Estimated by a model fitted to DFT

crystal, space group, case, theory, remark, result
monoclinic HfO2, P21/c, "I on O's site next to interstitial vanadium (V, which isn't a vacancy)", estimated HSE06, -, binding energy (positive if they attract) (I_O(+3) + vanadium_i(+3) → I_O–vanadium_i(+6)) -1.39 eV
sapphire (aluminum(III) oxide), -, Be on the Al site complexed with Ti on the Al site (BeAl–TiAl), estimated HSE06, shallow levels aren't counted, transition level above valence band (-1/-2) 6.82 eV
monoclinic zirconium(IV) oxide, -, Cu on the Zr site complexed with a F interstitial (Cu_Zr–F_i), estimated HSE06, shallow levels aren't counted, transition level above valence band (+1/0) 0.31 eV
wurtzite GaN, P63mc, B on Ga's site next to interstitial K, surrogate HSE06, -, binding energy (positive if they attract) (Fermi level at the valence band's top) 0.29 eV
4H-carborundum, -, Na on the C site complexed with a F interstitial (Na_C–F_i), ML-estimated HSE06, -, binding energy (positive if they attract) (between neutral defects) 3.56 eV